Estimates from a network trained on simulations for real and hypothetical materials (not calculations):

ML-r2SCAN run on Hf2Ga3 on 4H-SiC(000-1) finished: interfacial energy = 1.72 J m⁻²
ML-r2SCAN run on MgAu on AlN(0001) finished: interfacial energy = 1.74 J m⁻²
ML-r2SCAN run on GaP(001)–Nb3Au interface finished: interfacial energy = 0.31 J m⁻²
ML-r2SCAN run on AlGaAs2(110)–TaSi2 interface finished: interfacial energy = 1.61 J m⁻²
ML-r2SCAN run on InBi on c-BN(001) finished: interfacial energy = 4.92 J m⁻²
ML-r2SCAN run on AlP(110)–Ti5Sn3 interface finished: interfacial energy = 0.22 J m⁻²
ML-r2SCAN run on Si(111)–Be5Au interface finished: interfacial energy = 0.79 J m⁻²
ML-r2SCAN run on WC on InP(001) finished: interfacial energy = 2.15 J m⁻²
ML-r2SCAN run on GaN(000-1)–TaGe2 interface finished: interfacial energy = 1.93 J m⁻²
ML-r2SCAN run on ErH2 on Si(110) finished: interfacial energy = 0.66 J m⁻²
ML-r2SCAN run on La3Sn7 on ZnSe(001) finished: interfacial energy = -0.69 J m⁻²
ML-r2SCAN run on CdTe(001)–Ti2Pd3 interface finished: interfacial energy = 0.49 J m⁻²
ML-r2SCAN run on Pt2Si on 6H-SiC(0001) finished: interfacial energy = 1.35 J m⁻²
ML-r2SCAN run on AlGaN2(000-1)–ScB12 interface finished: interfacial energy = 0.37 J m⁻²
ML-r2SCAN run on TiSi on Ga2AsP(110) finished: interfacial energy = 0.88 J m⁻²
ML-r2SCAN run on c-BN(110)–Lu5Si3 interface finished: interfacial energy = 2.75 J m⁻²
ML-r2SCAN run on O-terminated diamond(110)–Sb interface finished: interfacial energy = 1.03 J m⁻²
ML-r2SCAN run on ZnO(0001)–YSn3 interface finished: interfacial energy = -2.08 J m⁻²
ML-r2SCAN run on H-terminated diamond(110)–Nb4N5 interface finished: interfacial energy = 0.72 J m⁻²
ML-r2SCAN run on ScB2 on diamond(001) finished: interfacial energy = 3.65 J m⁻²
ML-r2SCAN run on O-terminated diamond(001)–ScRe2 interface finished: interfacial energy = -4.10 J m⁻²
ML-r2SCAN run on ScRh3 on AlGaN2(000-1) finished: interfacial energy = 0.87 J m⁻²
ML-r2SCAN run on BAs(001)–Pd5B2 interface finished: interfacial energy = 0.73 J m⁻²
ML-r2SCAN run on ZnS(110)–PtTe interface finished: interfacial energy = 0.78 J m⁻²
ML-r2SCAN run on InGaAs2(001)–PdSn4 interface finished: interfacial energy = 0.57 J m⁻²
ML-r2SCAN run on AlGaN2(0001)–HfB2 interface finished: interfacial energy = 0.12 J m⁻²
ML-r2SCAN run on ScRh on GaP(110) finished: interfacial energy = 0.38 J m⁻²
ML-r2SCAN run on ScNiSi on 3C-SiC(001) finished: interfacial energy = 1.94 J m⁻²
ML-r2SCAN run on α-Ga2O3(0001)–TaSi2 interface finished: interfacial energy = -0.27 J m⁻²
ML-r2SCAN run on Cd2SeTe(001)–Ti3Ga interface finished: interfacial energy = 0.00 J m⁻²
ML-r2SCAN run on GaSb(001)–Ca3Au interface finished: interfacial energy = -1.51 J m⁻²
ML-r2SCAN run on AlGaSb2(110)–YRh interface finished: interfacial energy = -0.23 J m⁻²